amorphous Ag66Hf9Te25; ML-r²SCAN+rVV10 (remark: a learned potential made the glass); formation energy per atom -0.08 eV per atom
K2ZnGeO4 [Pc, monoclinic], neutral O-site vacancy, oxygen-rich environment; ML-r2SCAN; E_f 3.88 eV
LaSi2NiIr2 [Pnma, orthorhombic]; ML-PBEsol; ρ(300 K) 51 uOhm cm
rhombohedral Sr3P2O8(01-15)/trigonal SiO2(10-10) stack; ML-r²SCAN+rVV10 (remark: this method failed a lab check); interfacial work of separation 2.29 J/m²
BaSbO3 [Pc]; ML-HSE06; electronic dielectric constant 4.82
CaSc2S4 [Pnma], Zr on Sc's site; ML-DD-RSH-CAM (remark: further charges may be stable); (0/+1) thermodynamic transition level above the valence band edge 2.35 eV
magnesium tantalum nitride (Mg3Ta2N4) [C2/m, monoclinic]; ML-r2SCAN; ΔH_f -1.14 eV per atom
cubic BeSe(110)/cubic In2O3(110) stack; ML-r²SCAN+rVV10 (remark: this method failed a lab check); interfacial work of separation 1.78 J/m²
film of Pt3Sn(111) on BaF2(111); ML-r²SCAN+rVV10 with HSE06 band edges; Schottky barrier to the conduction band 4.02 eV
barium bismuth telluride (Ba9Bi2Te6) [Cmcm, orthorhombic]; ML-HSE06; electronic dielectric constant 6.40
a-SnO2-Al2O3-ZnO (molar ratio 63.7:27.4:8.9); ML-r2SCAN (remark: a learned potential made the glass); static relative permittivity 12.3
Ba3SrGe7N2O14 [Cm, monoclinic]; ML-HSE06; electronic dielectric constant 3.21
WN/β-Ga2O3(010) interface; ML-r2SCAN; interfacial energy γ -0.71 J/m²
Tl4GeS4 [C2/c, monoclinic]; ML-r²SCAN+rVV10; effective hole mass 1.14 mₑ
Mg6RhIr intermetallic [Pmm2, orthorhombic]; ML-r2SCAN; ΔH_f -0.29 eV per atom
La2As2Se3O3 [P21/c, monoclinic]; ML-r²SCAN+rVV10; ΔH_f -2.07 eV per atom
CdCl2·H2O(001) [C2/m, monoclinic]; ML-r²SCAN+rVV10; valence band maximum below the vacuum level 7.66 eV
ScB12/Cd2SeTe(001) interface; ML-r2SCAN; interfacial energy γ 1.52 J/m²
Cu3NbSe2S2 [Cmm2], Cr on Cu's site; ML-r²SCAN with HSE06 band edges (remark: further charges may be stable); (0/+1) thermodynamic transition level above the valence band edge 0.63 eV
AlTeSe4 homobilayer; ML-r²SCAN+rVV10 (remark: this method failed a lab check); work of adhesion 0.298 J/m²
Mg3BeZn2HgSe10 [R-3m, rhombohedral]; ML-r²SCAN+rVV10; ΔH_f -0.73 eV per atom
Nb2Mn3Co [C2/m]; ML-r2SCAN; ΔH_f -0.04 eV per atom
tetragonal ErPO4, Pr incorporated on the Er sublattice, Δμ at the growth limit of lowest defect ΔH_f; ML-r²SCAN with HSE06 band edges (remark: further charges may be stable); defect formation energy E^f for a mid-gap Fermi level 0.40 eV
HfAsN3 [C2/m, monoclinic]; ML-r2SCAN; shear modulus of elasticity 77 GPa
barium titanium sulfide (BaTiS3) [Cc, monoclinic]; ML-GW (G0W0 from r²SCAN); predicted energy gap 1.38 eV
tin sulfide (SnS2) [P63mc, hexagonal], S on the Sn site; ML-r²SCAN+rVV10 with HSE06 band edges (remark: further charges may be stable); (0/+1) thermodynamic transition level above the valence band edge 0.37 eV
Bi2TeS2 [R-3m], (0001) surface; ML-r²SCAN+rVV10; valence band maximum below the vacuum level 6.31 eV
HfScRu2 intermetallic [Fm-3m, cubic]; ML-r2SCAN; predicted energy gap 0.00 eV
Ni2Ga3 on InGaAs2(110); ML-r2SCAN; interfacial energy γ 1.04 J/m²
YCu2/Ge(001) interface; ML-r2SCAN; interfacial energy γ -0.77 J/m²
InGaSb2–a-Ba0.8Zr0.2O1.2 interface; ML-r²SCAN with hybrid band edges (remark: a learned potential made the glass; this method failed a lab check); conduction band offset (Ba0.8Zr0.2O1.2 relative to InGaSb2) 2.24 eV
ZnGeWO6 [P42nm, tetragonal], temperature: 300; ML-r2SCAN; r2SCAN-BTE orientationally averaged lattice thermal conductivity at 300 K in the isotopically pure limit 7.4 W/m·K